Estimates for ideal, clean interfaces

| formula | functional | remark | work of separation [J/m²] |
|---|---|---|---|
| TiAl(110)/hexagonal MoS₂(0001) interface | surrogate r2SCAN+rVV10 | this method failed a lab check: work of separation | 1.09 |
| Os(0001)/Ca₂Al₂O₅(010) interface | surrogate r2SCAN+rVV10 | this method failed a lab check: work of separation | 1.59 |
| Pb(100)/triclinic HfZrO₄(001) [baddeleyite (001)] interface | surrogate r2SCAN+rVV10 | this method failed a lab check: work of separation | 0.61 |
| SrMg(110)/SrGa₄(112) interface | surrogate r2SCAN+rVV10 | - | 1.41 |
| Fd-3m LaPt2(111) on C2/m NbSb2(10-1) | surrogate r2SCAN+rVV10 | - | 2.21 |
| Im-3m Ra(110) on R-3m NaN3(11-20) | surrogate r2SCAN+rVV10 | this method failed a lab check: work of separation | 0.53 |
| AlN(0001)A/Li₂O(111) interface | surrogate r2SCAN+rVV10 | - | 2.36 |
| AuSn(10-11)/FeNi₃(110) interface | surrogate r2SCAN+rVV10 | - | 3.09 |
| HoMg(100)/Ti₃InN(100) interface | surrogate r2SCAN+rVV10 | - | 2.59 |
| Ac(111)/Ca(111) interface | surrogate r2SCAN+rVV10 | - | 1.3 |
| WTe₂(001)/cubic TaN(100) interface | surrogate r2SCAN+rVV10 | - | 1.1 |
| Bi(0001) bonded to SrO(001) (rock salt type) | surrogate r2SCAN+rVV10 | this method failed a lab check: a work of adhesion's change between two substrates | 0.39 |
| P63/m Nb3Se4(11-20) on Pm-3m TbZn(100) | surrogate r2SCAN+rVV10 | - | 2.26 |
| R-3m Sb(0001) on P-62m Pd2Si(0001) | surrogate r2SCAN+rVV10 | - | 1.25 |
| HgF₂(110)/SiC₂N₄(110) interface | surrogate r2SCAN+rVV10 | - | 0.23 |
| Rh(001) bonded to N-ended Ti₃AlN(001) (antiperovskite type) | surrogate r2SCAN+rVV10 | this method has passed no lab check, and failed one on pairs that react | 4.73 |
| P3121 Se(10-10) on P-3m1 BaMg2Bi2(0001) | surrogate r2SCAN+rVV10 | - | 0.66 |
| Cr₃C(011)/RbDyO₂(10-14) interface | surrogate r2SCAN+rVV10 | this method failed a lab check: work of separation | 1.93 |
| Ca(111) bonded to ThO₂(110) (fluorite type) | surrogate r2SCAN+rVV10 | this method failed a lab check: a work of adhesion's change between two substrates | 1.04 |
| Ni₃Se₂(01-12)/Lu(0001) interface | surrogate r2SCAN+rVV10 | - | 2.89 |
| HfN(100)/TaAs₂(10-1) interface | surrogate r2SCAN+rVV10 | - | 2.02 |
| WN(0001)/KLaS₂(10-11) interface | surrogate r2SCAN+rVV10 | this method failed a lab check: work of separation | 1.41 |
| Pnma CaH2(001) on Pnnm FeAs2(001) | surrogate r2SCAN+rVV10 | - | 1.36 |
| HfTe₅(010)/Sc₅Ge₃(0001) interface | surrogate r2SCAN+rVV10 | - | 1.86 |
| Ca₃BiN(110)/BeSiN₂(010) interface | surrogate r2SCAN+rVV10 | - | 1.11 |
| Pm-3m YMg(100) on P-3m1 Nd2O3(0001) | surrogate r2SCAN+rVV10 | this method failed a lab check: work of separation | 1.53 |
| OsSb₂(110)/TeO₂(101) interface | surrogate r2SCAN+rVV10 | - | 0.46 |
| Rh(100)/Li₂O(111) interface | surrogate r2SCAN+rVV10 | this method failed a lab check: work of separation | 1.09 |
| P63/mmc Re(0001) on P63/mcm Ti5Si3(10-10) | surrogate r2SCAN+rVV10 | - | 5.22 |
| NbSe₂(0001)/AuBr(001) interface | surrogate r2SCAN+rVV10 | this method failed a lab check: work of separation | 0.26 |
| WTe₂(001)/SrNiF₆(11-20) interface | surrogate r2SCAN+rVV10 | this method failed a lab check: work of separation | 0.51 |
| Ba₂BiSbO₆(11-20)/InP(100) interface | surrogate r2SCAN+rVV10 | - | 0.72 |